Estimated by a model fitted to DFT

alpha-Al2O3 in R-3c, Mo occupying one Al site next to F occupying one O site by ML-estimated HSE06 (remark: shallow levels aren't counted) => -1/-2 level relative to the VBM 6.97 eV